| Crystal | Space group | Method | Remark | Result |
|---|---|---|---|---|
| a-(TiO$_2$)$_{0.387}$(SiO$_2$)$_{0.346}$(ZrO$_2$)$_{0.22}$(Ta$_2$O$_5$)$_{0.047}$ | - | ML-r²SCAN with HSE06's shift | a learned potential made the glass; this method failed a lab check | estimated Tauc gap 4.43 eV |
| interface of β-Al$_{0.75}$In$_{0.5}$Ga$_{0.75}$O$_3$ with β-In$_{0.25}$Ga$_{1.75}$O$_3$ on β-Ga$_2$O$_3$(010) | - | an ML model of a dielectric-dependent hybrid + spin-orbit coupling | this method failed a lab check | valence band offset ΔE$_v$ (positive if lower in the second layer) 0.08 eV |
| LiGaSiSnO6 | R-3m | ML-DFT (r2SCAN) | - | estimated electronic band gap 3.39 eV |
| CuGe$_3$LaSr | Fmmm, orthorhombic | ML-DFT (r2SCAN) | - | shear modulus 50 GPa |
| Rh on AlGaAs2(110) | - | ML-DFT (r2SCAN) | - | specific interfacial energy -0.30 J m-2 |
| AuFe$_4$Rh$_5$(1 1 0) | P4/mmm, tetragonal | ML-DFT (r2SCAN) | - | electron work function 4.83 eV |
| interface of Al$_{0.6875}$Ga$_{0.3125}$As$_{0.125}$P$_{0.875}$ with AlAs$_{0.3125}$P$_{0.6875}$ on AlAs$_{0.75}$P$_{0.25}$(001) | - | ML-HSE06 + spin-orbit coupling | this method failed a lab check | valence band offset ΔE$_v$ (positive if lower in the second layer) 0.12 eV |
| a-(ZrO$_2$)$_{0.66}$(TiO$_2$)$_{0.149}$(Al$_2$O$_3$)$_{0.064}$(HfO$_2$)$_{0.128}$ | - | ML-r²SCAN with HSE06's shift | a learned potential made the glass; this method failed a lab check | estimated Tauc gap 4.47 eV |
| O$_6$Pa$_2$Sr | Immm, orthorhombic | ML-hybrid DFT (HSE06) | - | ε$_{inf}$ 4.53 |
| amorphous Ge27Si11Se58Ga4 | - | ML-r²SCAN+rVV10 | a learned potential made the glass | volumetric mass density 4.18 g/cm3 |
| a-SiO$_2$/a-HfO$_2$ (oxide layer: 50% Ag + 50% Sr, 10.9×10¹⁴ cations/cm²) | - | ML-DFT (r2SCAN) | a learned potential made the glass; this method failed a lab check; the HfO2 is largely crystalline | V$_{th}$ shift -1.169 V |
| monolayer BiOI on a CoSi$_2$(111) electrode | - | ML-r²SCAN+rVV10 with HSE06 band edges | this method failed a lab check | Φ$_{Bn}$ 0.06 eV |
| rhombohedral Bi$_2$Te$_2$S(0001) with a trigonal ZrSe$_2$(0001) overlayer | - | ML-r²SCAN+rVV10 with HSE06 band edges | - | valence band offset ΔE$_v$ (positive if lower in the substrate) -0.36 eV |
| a-Al$_{0.58}$Hf$_{0.2}$Zr$_{0.18}$Y$_{0.04}$O$_{0.742}$N$_{0.632}$ | - | ML-r²SCAN+rVV10 | a learned potential made the glass | volumetric mass density 5.34 g/cm3 |
| PbSnP2S6 | P21 | ML-DFT (r2SCAN) | - | electron band mass 1.24 mₑ |
| AgRbS(1 0 0) | Pnma, orthorhombic | ML-DFT (r2SCAN) | - | IP 3.66 eV |